Machine-learning estimates, not calculations

1. Cu (111) deposited on TiSi (001): surrogate r2SCAN+rVV10 (remark: this method has passed no lab check, and failed one on pairs that react) interfacial cleavage energy 2.85 J/m^2
2. Sc(0001) on NaF(001) (rock salt structure): surrogate r2SCAN+rVV10 (remark: this method failed a lab check: a work of adhesion's change between two substrates) interfacial cleavage energy 0.55 J/m^2